1. interface between Al(001) and NbC(110) (rock salt structure): ML-r²SCAN+rVV10 (remark: this method failed a lab check) W_sep 3.5 J m-2
2. tetragonal Pd4Pt5Cu (space group P4/mmm, tetragonal): ML-r²SCAN (remark: without LO-TO splitting) ω_max(Γ) 233 cm⁻¹
3. amorphous Si60Y28Mg12 oxide: ML-HSE06 (remark: a learned potential made the glass) estimated gap with tail states 5.7 eV
4. BaCu2S2 (space group P21/c), S vacancy: ML-HSE06 (remark: further charges may be stable) (−1/0) charge transition level above the VBM 2.0 eV
5. orthorhombic Ba2Sc2P2IrO10 (space group C222_1, orthorhombic), (001) surface: ML-r²SCAN IP 3.4 eV
6. rhombohedral InTaO (space group R-3m, rhombohedral), Ta and In on each other's sites, charge: 0: ML-r²SCAN formation energy of a close antisite pair 3.7 eV
7. Pt alloyed with Os (T = 750 K): ML-r²SCAN segregation free energy at grain boundaries (ΔF_seg) 0.0 eV
8. monoclinic Sr2NbN3 (space group C2/c, monoclinic), point defect Ti_Nb: ML-r²SCAN with HSE06 band edges (remark: further charges may be stable) (−1/0) charge transition level above the VBM 0.7 eV
9. tetragonal CrPaGe2O8 (space group I-4m2, tetragonal): ML-r²SCAN+U and HSE06 static dielectric constant 16
10. monoclinic KLiCo4Te3 (space group P2/c, monoclinic): ML-r²SCAN bulk modulus B0 30 GPa
11. non-crystalline Si-B-Li-O (cation ratio Si:B:Li = 71:22:7): ML-r²SCAN with HSE06's shift (remark: a learned potential made the glass; this method failed a lab check) estimated E_Tauc 7.9 eV
12. tetragonal AgAs3Zn4 (space group I4/mmm, tetragonal): ML-r²SCAN+rVV10 bulk modulus B0 79 GPa